Surrogate-model predictions

When the Li_i-Ni_i pair in wurtzite GaN is calculated with ML-HSE06, the binding energy (positive if they attract) (Li_i(+1) + Ni_i(+2) → Li_i–Ni_i(+3)) is -0.87 eV.
We ran surrogate r2SCAN on Co_int, q = +3 in monoclinic HfO2 and found that its migration barrier is 3.76 eV.